# Values estimated by a neural network for possibly hypothetical materials (not first-principles results)

Calculations on amorphous SiO2/HfO2 with a mixed-oxide dipole layer (50% Nb, 50% Sc, 10.9×10¹⁴ cations/cm²) with ML-r2SCAN (remark: a learned potential made the glass; this method failed a lab check; the HfO2 is largely crystalline) yield a V_th shift of -0.11 V.